Neural-network predictions for materials that may not exist (not first-principles results).

| Formula | Theory | Interfacial energy per unit area (γ_int) [J/m^2] |
|---|---|---|
| TaRu/ZnSe(110) | ML-r²SCAN | 0.76 |
| NiZn/AlGaSb2(001) | ML-r²SCAN | 0.73 |
| ZrNi2Si2/diamond(111) | ML-r²SCAN | 3.24 |
| Pd on Ge(110) | ML-r²SCAN | -2.75 |
| FeB4/N-terminated diamond(100) | ML-r²SCAN | 3.24 |
| La2Ni3/O-terminated diamond(100) | ML-r²SCAN | -5.25 |
| HfW2/BeTe(001) | ML-r²SCAN | 1.12 |
| Ta3B4 on 4H-SiC(0001) | ML-r²SCAN | 2.19 |
| IrSn/InGaAs2(110) | ML-r²SCAN | 0.68 |
| ZrNi2Si2 on InAlAs2(001) | ML-r²SCAN | 0.94 |
| La2Ni3/AlGaN2(10-10) | ML-r²SCAN | 0.08 |
| CoIn2/ZnSe(110) | ML-r²SCAN | 0.54 |
| Zr2Rh/ZnO(000-1) | ML-r²SCAN | -5.47 |
| Ta2Co/ZnTe(110) | ML-r²SCAN | 1.16 |
| ZrIr3/InAs(100) | ML-r²SCAN | 0.75 |
| TiSi/Ga2AsP(110) | ML-r²SCAN | 0.88 |